Machine-learning estimates, not calculations

Q: What does estimated r2SCAN give for Li migration by the vacancy mechanism in SiC [P63mc] (4H, on Si's site, paired with a vacancy of Si, charge +1)?
A: The kinetic barrier to long-range diffusion is 3.95 eV.

Q: What does ML-predicted HSE06 give for a nearest-neighbor pair of a Li atom at an interstitial site and W on the Hf site in monoclinic HfO2?
A: The stabilization energy of the pair in W_Hf(-3) + Li_i(0) → W_Hf–Li_i(-3) is 1.21 eV.